Estimated by a model fitted to DFT

Within ML-HSE06, As migration by the interstitial mechanism in HfO2 (space group Pca21) (polar orthorhombic, charge 0) is found to have a migration barrier of 1 eV. B on In's site next to Mo on In's site in zinc-blende InP (space group F-43m) was studied in surrogate HSE06 (remark: shallow levels aren't counted), where its (0/1+) level relative to the valence band maximum equals 1.13 eV. Cl_O-Cr_i in beta-Ga2O3 (space group C2/m) was studied in estimated HSE06, where its E_b (Cl_O^1+ + Cr_i^3+ → (Cl_O–Cr_i)^4+, energy cost of separating the pair) equals -1.24 eV. Within ML-HSE06, Hf on Ga's site next to interstitial Ga in wurtzite GaN (space group P63mc) (remark: shallow levels aren't counted) is found to have a (2+/4+) level relative to the valence band maximum of 1.52 eV. Within ML-HSE06, B_Ge-Sb_Ge in Ge is found to have an E_b (E_F at the CBM, energy cost of separating the pair) of 0.34 eV. Mo_i diffusion in garnet Al5Y3O12 (space group Ia-3d) (+4 charge state) was studied in surrogate HSE06, where its migration barrier equals 1.52 eV. Cr_i-H_i in β-Si3N4 was studied in estimated HSE06, where its E_b (E_F at midgap, energy cost of separating the pair) equals 0.98 eV. Sb_i diffusion in α-quartz SiO2 (space group P3221) (neutral) was studied in ML-HSE06, where its migration barrier equals 0.55 eV. S_O-F_i in cuprite Cu2O was studied in estimated HSE06 (remark: shallow levels aren't counted), where its (1-/0) level relative to the valence band maximum equals 0.9 eV. C_Al-Mn_Al in theta-Al2O3 was studied in ML-HSE06, where its E_b (C_Al^1+ + Mn_Al^1+ → (C_Al–Mn_Al)^2+, energy cost of separating the pair) equals 0.04 eV. Sc_La-H_i in hexagonal La2O3 was studied in ML-estimated HSE06, where its E_b (Sc_La^0 + H_i^1+ → (Sc_La–H_i)^1+, energy cost of separating the pair) equals 0.43 eV. K on Ga's site next to interstitial O in zinc-blende GaAs (space group F-43m) was studied in estimated HSE06, where its E_b (E_F at the VBM, energy cost of separating the pair) equals 0.61 eV. Vacancy-mediated Hf diffusion on the C sublattice in 4H-SiC (space group P63mc) (neutral) was studied in surrogate r2SCAN, where its migration barrier equals 5.16 eV. F_As-P_As in cubic BAs (space group F-43m) was studied in surrogate HSE06, where its E_b (neutral pair from neutral constituents, energy cost of separating the pair) equals 0.48 eV. Cl on O's site next to K on Ti's site in anatase TiO2 (space group I41/amd) was studied in ML-HSE06, where its E_b (Cl_O^1+ + K_Ti^3- → (Cl_O–K_Ti)^2-, energy cost of separating the pair) equals 0.71 eV. Ta_i diffusion in AlN (+5 charge state) was studied in ML-r2SCAN, where its migration barrier equals 2.14 eV. Within estimated HSE06, Re on Mo's site next to Ta on Mo's site in 2H-MoS2 (space group P63/mmc) is found to have an E_b (Re_Mo^1+ + Ta_Mo^1- → (Re_Mo–Ta_Mo)^0, energy cost of separating the pair) of 0.36 eV. Within ML-predicted HSE06, Be_In-Li_In in cubic In2O3 (remark: shallow levels aren't counted) is found to have a (1-/0) level relative to the valence band maximum of 1.2 eV. Within ML-HSE06, Mg_Ca-Nb_Ca in cubic CaF2 (space group Fm-3m) (remark: shallow levels aren't counted) is found to have a (1-/0) level relative to the valence band maximum of 8.48 eV. Within ML-HSE06, Ca_Mg-Na_Mg in MgO (remark: shallow levels aren't counted) is found to have a (1-/0) level's depth below the conduction band minimum of 5.99 eV. A Si self-interstitial next to interstitial vanadium in Si was studied in ML-HSE06, where its E_b (Si_i^0 + vanadium_i^1+ → (Si_i–vanadium_i)^1+, energy cost of separating the pair) equals 2.25 eV. Within ML-HSE06, Lu_B-Cu_i in c-BN (remark: shallow levels aren't counted) is found to have a (1+/2+) level relative to the valence band maximum of 1.28 eV. Ge on In's site next to K on In's site in CuAu-I ordered InGaAs2 (space group P-4m2) (an ordered alloy) was studied in estimated HSE06 (remark: shallow levels aren't counted), where its (0/1+) level relative to the valence band maximum equals 0.01 eV. Se on O's site next to interstitial Cr in ZrSiO4 (space group I41/amd) was studied in estimated HSE06 (remark: shallow levels aren't counted), where its (1+/2+) level relative to the valence band maximum equals 3.18 eV.